According to ML-r2SCAN meta-GGA, orthorhombic SmNiGa$_{4}$ (#65) has a resistivity ρ at 300 K of 23 μΩ-cm.

According to ML-r2SCAN meta-GGA, W3Lu on amorphous ZrO2 with 4.5 O/nm² between them (remark: a learned potential made the glass; this method failed a lab check) has an effective work function of 3.7 eV.

At the ML-r²SCAN with HSE06 band edges level, AlN(0001) contacted by CuSe$_{2}$ (remark: this method failed a lab check) shows a φ$_{Bn}$ of 2.3 eV.

At the ML-r²SCAN with HSE06's shift level, amorphous Si50Cr40Al10 oxide (remark: a learned potential made the glass; this method failed a lab check) shows a predicted band gap energy by the Tauc method of 4.1 eV.

At the ML-r2SCAN meta-GGA level, Ra4Ba2Sn5PuO18 (P-3m1) shows a static ε$_{r}$ of 20.

At the ML-r2SCAN meta-GGA level, Mo3Re (Cmmm) shows a predicted bandgap of 0.0 eV.

At the ML-r²SCAN+rVV10 with HSE06 band edges level, monolayer MoSe2 on WSi2(110) (remark: this method failed a lab check) shows a φ$_{Bn}$ of 0.6 eV.

According to an ML model of the study of adsorption in HSE06+D4 (starting from r²SCAN+rVV10's structures), rhombohedral Pd$_{8}$SnSb$_{2}$(11-20) (#166) has a S adsorption energy (HSE06+D4) of -1.3 eV.

At the ML-RPBE level, hexagonal Pd$_{2}$PtGe$_{3}$(11-20) (#182) shows an E$_{ad}$ of H using RPBE of -0.1 eV.

At the ML-r2SCAN meta-GGA level, trigonal Sr$_{3}$Pr$_{3}$Fe$_{8}$Si$_{4}$Sn$_{4}$ (#150) shows a resistivity ρ at 300 K of 136 μΩ-cm.

At the ML-r2SCAN meta-GGA level, orthorhombic SiTh$_{2}$N$_{3}$ (#71) shows an incompressibility of 187 GPa.

According to ML-r²SCAN+rVV10, monoclinic Ga$_{3}$Re$_{3}$Te$_{6}$S$_{3}$ICl$_{12}$(100) (#10) has an E$_{vac}$ − E$_{VBM}$ of 6.1 eV.

At the ML model of a learned potential level, glassy Ge$_{18}$S$_{59}$Se$_{23}$ shows a specific mass of 2.7 g/cm^3.

According to ML-r²SCAN+rVV10, orthorhombic La$_{2}$YAlTe$_{6}$ (#36) has a formation enthalpy of -1.5 eV per atom.

According to ML-r2SCAN meta-GGA, a crystalline TiIrC$_{2}$/amorphous Al$_{2}$O$_{3}$ stack, interfacial oxygen 4.5 nm⁻² (remark: a learned potential made the glass; this method failed a lab check) has an effective work function of 4.3 eV.

According to ML-HSE06 + spin-orbit coupling, the junction between AlGaAs (37.5% Al) and InAlP (75% In) on AlAs(001) (remark: this method failed a lab check) has a conduction band lineup (In$_{0.75}$Al$_{0.25}$P measured from Al$_{0.375}$Ga$_{0.625}$As) of -0.1 eV.